Estimates for ideal, clean interfaces

Compound & Theory & Remark & W_sep [J m⁻²] \\
\hline
TiRu(110)/AlF3(0001) & ML-predicted r²SCAN+rVV10 & this method failed a lab check: work of separation & 1.52 \\
YH2(110)/InF3(0001) & ML-predicted r²SCAN+rVV10 & this method failed a lab check: work of separation & 2.19 \\
I4/mcm Ta5Si3(110) on Pm-3m SrHg(110) & ML-predicted r²SCAN+rVV10 & - & 2.13 \\
Fm-3m MgS(100) on F-43m BN(100) & ML-predicted r²SCAN+rVV10 & - & 2.16 \\
Nb4N5(001)/HgCdTe2(100) [zincblende (110)] & ML-predicted r²SCAN+rVV10 & this method failed a lab check: work of separation & 0.67 \\
Fe2B(001)/Sc3InN(100) & ML-predicted r²SCAN+rVV10 & - & 3.22 \\
TbAs(100)/In(110) & ML-predicted r²SCAN+rVV10 & - & 0.84 \\
NbTe2(20-1)/Pd(100) & ML-predicted r²SCAN+rVV10 & - & 1.86 \\
P21/m ZrTe3(10-1) on C2/m Sb2AsS2(20-1) & ML-predicted r²SCAN+rVV10 & this method failed a lab check: work of separation & 0.39 \\
NbAu2(10-10)/CrB4(101) & ML-predicted r²SCAN+rVV10 & - & 4.18 \\
Pm-3m TmAu(100) on Pm-3m ZrIr3(100) & ML-predicted r²SCAN+rVV10 & - & 4.49 \\
Nb3Pt(110)/CuAl(001) & ML-predicted r²SCAN+rVV10 & - & 3.83 \\
HfIr3(111)/Na2Se(110) & ML-predicted r²SCAN+rVV10 & this method failed a lab check: work of separation & 1.31 \\
Nb(110)/HfN(001) & ML-predicted r²SCAN+rVV10 & this method has passed no lab check, and failed one on pairs that react & 3.34 \\
CaSnF6(11-20)/CaNb2O4(010) & ML-predicted r²SCAN+rVV10 & - & 2.09 \\
F-43m AlSb(110) on R-3m RbTbS2(10-14) & ML-predicted r²SCAN+rVV10 & - & 0.5 \\
IrO2(101)/CoSi2(110) & ML-predicted r²SCAN+rVV10 & - & 3.66 \\
Pnnm PtGe2(010) on Pmc21 ScAlN2(100) [wurtzite (11-20)] & ML-predicted r²SCAN+rVV10 & this method failed a lab check: work of separation & 1.57 \\
P63/mmc Re(0001) on Pm-3m CsPbF3(110) & ML-predicted r²SCAN+rVV10 & this method failed a lab check: work of separation & 0.84 \\
hexagonal NbN(10-11)/Er(10-11) & ML-predicted r²SCAN+rVV10 & - & 3.3 \\
In(101)/Co2MnSi(110) & ML-predicted r²SCAN+rVV10 & - & 2.16 \\
Mn2Au(103)/Pt(111) & ML-predicted r²SCAN+rVV10 & - & 4.11 \\
P4/mmm TaRu(111) on C2/m Ni3Sn4(100) & ML-predicted r²SCAN+rVV10 & - & 3.95 \\
Au(110)/Nb5Te4(100) & ML-predicted r²SCAN+rVV10 & - & 1.15 \\